Wherever a method is named below, the value is a machine-learned estimate of what it would give, not a calculation or measurement. Some random noise has been added.

For the work of separation (relaxed, with the impurity staying on whichever surface gives the lower energy) of LiNbO3 (11-20) coated with Sn (100), with a sheet density of 1.1e15 C atoms per cm² at the boundary (remark: this method failed a lab check: a work of adhesion's change between two substrates), estimated r2SCAN+rVV10 yields 0.70 J/m^2.
For CuZn (110) on Ni2Si (210) with 0.55 ML of N between them (remark: not checked against measurements), the relaxed film-substrate work of separation expected from estimated r²SCAN is 1.7 J/m^2.
Our estimated r²SCAN estimate of the interfacial work of separation for Na (110) bonded to TiO2-terminated SrTiO3 (001) with S at a coverage of 2/3 ML in between (remark: not checked against measurements) is 1.7 J/m^2.
For the Au (001)/VC (001) stack with 2.1e14 atoms/cm² of B between the layers (remark: not checked against measurements), the relaxed work of separation (impurity left on the energetically preferred surface) at the estimated r²SCAN level of theory is 1.15 J/m^2.
Q: What is the estimated r2SCAN+rVV10 relaxed film-substrate work of separation for a film of Re (0001) on rutile-structured TiO2 (101) with 1/4 ML of F at the interface (remark: this method failed a lab check: a work of adhesion's change between two substrates)? A: 1.6 J/m^2.
For the work of separation (relaxed, with the impurity staying on whichever surface gives the lower energy) for a layer of Co (0001) on a substrate of tetragonal zirconia-structured HfO2 (001) with N at 0.21 monolayer coverage sandwiched between them (remark: this method failed a lab check: a work of adhesion's change between two substrates), the estimated r2SCAN+rVV10 value is about 1.2 J/m^2.
